Machine-learning estimates, not calculations

Task: estimate the surrogate HSE06 result for P on Hf's site next to Ta on Hf's site in monoclinic HfO2 in P21/c.
Answer: binding energy (positive if they attract) (Fermi level at the host's own trapped hole's level) 0.19 eV